Properties predicted by machine learning (not first-principles results)

amorphous In0.7Lu0.3O1.09N0.27 deposited on 4H-SiC by ML-r2SCAN with hybrid band edges (remark: a learned potential made the glass; this method failed a lab check) => conduction band offset (CBO, barrier for electrons) -1.85 eV
amorphous Sm2O3 deposited on GaP by ML-r2SCAN with hybrid band edges (remark: a learned potential made the glass; this method failed a lab check; 4f levels left out) => conduction band offset (CBO, barrier for electrons) 0.97 eV
amorphous Pr0.9Si0.1O0.94N0.4 deposited on 4H-SiC by ML-r2SCAN with hybrid band edges (remark: a learned potential made the glass; this method failed a lab check; 4f levels left out) => conduction band offset (CBO, barrier for electrons) -0.15 eV
amorphous ZnZrO3 on GaN by ML-r2SCAN with hybrid band edges (remark: a learned potential made the glass; this method failed a lab check) => conduction band offset (CBO, barrier for electrons) 0.98 eV
amorphous Al0.8Ga0.2O1.29N0.14 deposited on SiGe by ML-r2SCAN with hybrid band edges (remark: a learned potential made the glass; this method failed a lab check) => conduction band offset (CBO, barrier for electrons) 1.28 eV
amorphous Si0.8Hf0.2O1.71N0.19 deposited on Si by ML-r2SCAN with hybrid band edges (remark: a learned potential made the glass; this method failed a lab check) => conduction band offset (CBO, barrier for electrons) 2.44 eV
amorphous La0.9Al0.1Te0.91N0.39 deposited on Si by ML-r2SCAN with hybrid band edges (remark: a learned potential made the glass; this method failed a lab check) => conduction band offset (CBO, barrier for electrons) 1.08 eV
amorphous Al0.8Ta0.2O1.5 deposited on single-layer MoS2 by ML-r2SCAN with hybrid band edges (remark: a learned potential made the glass; this method failed a lab check) => conduction band offset (CBO, barrier for electrons) 2.11 eV
amorphous Zr0.8Be0.2O1.8 deposited on GaN by ML-r2SCAN with hybrid band edges (remark: a learned potential made the glass; this method failed a lab check) => conduction band offset (CBO, barrier for electrons) 1.46 eV
amorphous Sr0.7Be0.3O deposited on GaN by ML-r2SCAN with hybrid band edges (remark: a learned potential made the glass; this method failed a lab check) => conduction band offset (CBO, barrier for electrons) 1.37 eV
amorphous Ga0.7Al0.3O1.5 deposited on Si by ML-r2SCAN with hybrid band edges (remark: a learned potential made the glass; this method failed a lab check) => conduction band offset (CBO, barrier for electrons) -0.15 eV
amorphous Ta2Ti2O9 deposited on single-layer WS2 by ML-r2SCAN with hybrid band edges (remark: a learned potential made the glass; this method failed a lab check) => conduction band offset (CBO, barrier for electrons) 0.33 eV
amorphous Nb0.9Al0.1O2.4 deposited on AlGaAs2 by ML-r2SCAN with hybrid band edges (remark: a learned potential made the glass; this method failed a lab check) => conduction band offset (CBO, barrier for electrons) -0.15 eV
amorphous La0.8Y0.2O1.5 deposited on GaN by ML-r2SCAN with hybrid band edges (remark: a learned potential made the glass; this method failed a lab check) => conduction band offset (CBO, barrier for electrons) 1.65 eV
amorphous Mg0.5Sn0.5O0.91N0.39 deposited on GaN by ML-r2SCAN with hybrid band edges (remark: a learned potential made the glass; this method failed a lab check) => conduction band offset (CBO, barrier for electrons) -0.76 eV
amorphous Ti0.8Y0.2O1.9 on 4H-SiC by ML-r2SCAN with hybrid band edges (remark: a learned potential made the glass; this method failed a lab check) => conduction band offset (CBO, barrier for electrons) -0.41 eV
amorphous Sc0.7Er0.3O1.5 deposited on InGaAs2 by ML-r2SCAN with hybrid band edges (remark: a learned potential made the glass; this method failed a lab check; 4f levels left out) => conduction band offset (CBO, barrier for electrons) 2.79 eV
amorphous Ge0.9C0.1O1.22N0.52 deposited on 4H-SiC by ML-r2SCAN with hybrid band edges (remark: a learned potential made the glass; this method failed a lab check) => conduction band offset (CBO, barrier for electrons) -0.05 eV
amorphous Ti0.8La0.2O1.38As0.35 deposited on 4H-SiC by ML-r2SCAN with hybrid band edges (remark: a learned potential made the glass; this method failed a lab check) => conduction band offset (CBO, barrier for electrons) -0.38 eV
amorphous Hf0.9Ti0.1O2 deposited on single-layer WS2 by ML-r2SCAN with hybrid band edges (remark: a learned potential made the glass; this method failed a lab check) => conduction band offset (CBO, barrier for electrons) 1.52 eV
amorphous Zn0.6Zr0.4O0.85N0.37 deposited on single-layer WS2 by ML-r2SCAN with hybrid band edges (remark: a learned potential made the glass; this method failed a lab check) => conduction band offset (CBO, barrier for electrons) 1.22 eV
amorphous Y0.8Ta0.2O1.7 on InP by ML-r2SCAN with hybrid band edges (remark: a learned potential made the glass; this method failed a lab check) => conduction band offset (CBO, barrier for electrons) 2.46 eV
amorphous Tm0.9Zn0.1O1.45 deposited on GaSb by ML-r2SCAN with hybrid band edges (remark: a learned potential made the glass; this method failed a lab check; 4f levels left out) => conduction band offset (CBO, barrier for electrons) 1.99 eV
amorphous B0.6Si0.4O1.24N0.31 deposited on GaN by ML-r2SCAN with hybrid band edges (remark: a learned potential made the glass; this method failed a lab check) => conduction band offset (CBO, barrier for electrons) 4.18 eV